Machine-learning estimates for real and hypothetical materials

At the ML-DFT-r2SCAN level, I3 O9 Y1 (P2_1/c, monoclinic) (remark: without LO-TO splitting) shows a top optical phonon of 841 cm-1. At the ML-r2SCAN+U level, Mg1 Mn1 O2 (P2_1/m, monoclinic) shows a hole mass of 3.3 m_e. According to ML-DFT-r2SCAN, Vac_O⁰ in Ga1 In3 O6 (R-3, rhombohedral) (oxygen chemical potential at its upper limit) has a defect formation energy of 4.27 eV. According to ML-r2SCAN+rVV10 with HSE06 band edges, 1L-BiOCl contacted by NiAl (110) (remark: this method failed a lab check) has an electron barrier of -0.01 eV. At the ML-DFT-r2SCAN level, the interface between Tc3Ta and Al2O3 (remark: a learned potential made the glass) shows a unrelaxed work of separation of 2.38 J/m². At the ML-DFT-r2SCAN level, Sb2SiSe5 (P21/m) shows an estimated band gap of 1.07 eV. At the ML-DFT-r2SCAN level, MgCu2Ga (Fm-3m) shows a plasma frequency of 8.12 eV. At the ML-r2SCAN with hybrid band edges level, Ho0.7Si0.3O1.41N0.16 on GaN (remark: a learned potential made the glass; this method failed a lab check; 4f levels left out) shows an electron barrier of 2.07 eV. At the ML-DFT-r2SCAN level, N5 P3 (C2/c, monoclinic) (remark: without LO-TO splitting) shows a top optical phonon of 1452 cm-1. According to ML-r2SCAN+rVV10, the (110) surface of CoSn3 (Pm-3m) has a surface energy of 0.66 J/m2. According to an ML model of a dielectric-dependent hybrid + SOC, the PbSnO3/KTaxNb1−xO3 (x = 0.5) heterojunction, coherently strained to (001)-oriented K0.5Ag0.5TaO3 (remark: this method failed a lab check) has an electron barrier from the first layer into the second of -0.40 eV. According to ML-r2SCAN+rVV10, the tetragonal NbAs (103)/tetragonal ZrAl3 (001) interface (remark: this method failed a lab check) has a work of separation of 2.49 J/m². At the ML-r2SCAN+rVV10 level, 1L-SnS2 contacted by RuAl (110) shows a unrelaxed work of separation of 5.86 J/m². According to ML-r2SCAN+rVV10, the tetragonal Mo2B (101)/cubic BN (110) interface (remark: this method failed a lab check) has a work of separation of 2.25 J/m². At the ML-r2SCAN+rVV10 with HSE06 band edges level, CuZn(110) on KTaO3(110) (cubic perovskite structure) shows an electron barrier of -0.34 eV. At the ML-DFT-r2SCAN level, Se dissolved in Ag at 650 K shows a free energy of segregation to grain boundaries of -0.32 eV.